Properties predicted by machine learning for possibly hypothetical materials

[ML-r²SCAN+rVV10] Be(0001) on Mo2C(110) (ζ-Fe2N structure) (remark: this method failed a lab check): W_sep = 3.72 J/m²
[ML-r²SCAN+rVV10] Pd(111)–WB(110) interface (remark: this method failed a lab check): W_sep = 4.01 J/m²
[ML-r²SCAN+rVV10] Co(0001)–NaTaO3(001) interface (remark: this method failed a lab check): W_sep = 1.19 J/m²
[ML-r²SCAN+rVV10] Cd(0001)–Al-terminated Ti3AlC2(0001) interface (remark: this method failed a lab check): W_sep = 1.42 J/m²
[ML-r²SCAN+rVV10] Re(0001)–MoO3(100) interface (remark: this method failed a lab check): W_sep = 1.50 J/m²
[ML-r²SCAN+rVV10] Co(0001)–Hf-terminated HfB2(0001) interface (remark: this method failed a lab check): W_sep = 5.00 J/m²
[ML-r²SCAN+rVV10] Ce(111)–TiB(210) interface (remark: this method failed a lab check): W_sep = 3.15 J/m²
[ML-r²SCAN+rVV10] Pd(111)–Pd2Si(10−11) interface (remark: this method failed a lab check): W_sep = 3.25 J/m²
[ML-r²SCAN+rVV10] TiN(001)–V-terminated SrVO3(001) interface (remark: this method failed a lab check): W_sep = 2.07 J/m²
[ML-r²SCAN+rVV10] Mg(0001)–TaN-terminated Ta2N(−12−11) interface (remark: this method failed a lab check): W_sep = 2.32 J/m²
[ML-r²SCAN+rVV10] Ir(001)–Ti2N(111) interface (remark: this method failed a lab check): W_sep = 4.99 J/m²
[ML-r²SCAN+rVV10] CuAu(101) on VC(110) (rock salt structure) (remark: this method failed a lab check): W_sep = 3.02 J/m²